# ML estimates

We ran ML-r2SCAN+rVV10 with HSE06 band edges on RbLaS₂(0001) [R3̄m] grown on Zn₃Mo₂O₉(001) [P2₁/m] and found that its valence offset (film less substrate) is 2.87 eV. We ran ML-r2SCAN+rVV10 on a film of Mg₂Si(110) [Fm3̄m] on SnTe(111) [Fm3̄m] (remark: this method failed a lab check) and found that its work of separation is 0.86 J/m². When a-Se₄₁P₃₈Ga₂₁ is calculated with ML-r2SCAN+rVV10 (remark: a learned potential made the glass), the density is 3.96 g/cm³. When the (101) facet of Fe₅Cd₂Si (space group #139) is calculated with ML-r²SCAN, the work function is 4.13 eV. When the neutral V(Mg) defect in ordered Mg₀.₂₅Zn₀.₇₅Te (space group #215) (Mg-rich) is calculated with ML-r²SCAN, the formation energy is 3.72 eV. We ran ML-r²SCAN on ordered Al₀.₅In₀.₅Co₄Pd₅ (space group #65) and found that its formation energy is -0.14 eV/atom. When the (0001) surface of GdCl2 (space group P63/mmc) is calculated with ML-r2SCAN+D4, the ionization energy is 4.49 eV. When amorphous P37Zr26Zn24S13 oxide is calculated with ML-r²SCAN (remark: a learned potential made the glass), the static dielectric constant is 9.2. When a-ZrO₂–TiO₂–MgO (59 mol% ZrO₂, 24 mol% TiO₂, 17 mol% MgO) is calculated with ML-r2SCAN with HSE06's shift (remark: a learned potential made the glass; this method failed a lab check), the estimated Tauc gap is 4.45 eV. When Pt in the Au matrix (T = 400 K) is calculated with ML-r²SCAN, the free energy of segregation to grain boundaries is -0.06 eV. When HfNiSi3 (space group Cmmm) is calculated with ML-r2SCAN+rVV10, the shear modulus is 102 GPa. We ran ML-r2SCAN+rVV10 on Na₂SiBr₆ (space group #14) (remark: without LO-TO splitting) and found that its highest zone-center phonon frequency is 353 cm-1. When TiGe2O6 (space group P42/mnm) is calculated with ML-r2SCANh, the static dielectric constant is 24.0. When Pd₃Ge₂S₂ (space group #12) is calculated with ML-r2SCAN+rVV10, the estimated band gap is 0.00 eV. When Ba₆Mo₄PS₁₁ (space group #123) is calculated with ML-r2SCAN+rVV10, the plasma frequency is 1.80 eV. When BaAg₃As₃ (space group #148) is calculated with ML-r2SCAN+rVV10, the formation energy is -0.37 eV/atom. We ran ML-HSE06 on Li₄RaB₂N₄ (space group #15) and found that its estimated band gap is 3.94 eV. When pyrochlore AlF₃ (at 300 K) is calculated with ML-r2SCAN+U, the isotopically pure lattice thermal conductivity is 13.5 W/(m K). When Ag₃PdGaO₄ (space group #157) is calculated with ML-r²SCAN, the estimated band gap is 0.00 eV. We ran ML-r2SCAN+rVV10 on a-TiO₂-HfO₂ (molar ratio 67:33) (remark: a learned potential made the glass) and found that its formation energy is -3.45 eV/atom. We ran ML-r²SCAN on amorphous W40Cu40Al20 (remark: a learned potential made the glass) and found that its density is 12.27 g/cm³. When InGaAs₂ covered by amorphous Hf₀.₉Mg₀.₁O₁.₃₈N₀.₃₅ is calculated with ML-r2SCAN with hybrid band edges (remark: a learned potential made the glass; this method failed a lab check), the electron barrier is 2.44 eV. When a GaAs₀.₅₆₂₅Sb₀.₄₃₇₅/Al₀.₉₃₇₅Ga₀.₀₆₂₅As₀.₆₂₅Sb₀.₃₇₅ heterostructure on GaAs₀.₅₆₂₅Sb₀.₄₃₇₅(001) is calculated with ML-HSE06 + spin-orbit coupling (remark: this method failed a lab check), the hole barrier from the first layer into the second is 0.46 eV. When Zr₂NbB₂Sb₂C (space group #164) is calculated with ML-r²SCAN, the plasma frequency is 4.18 eV.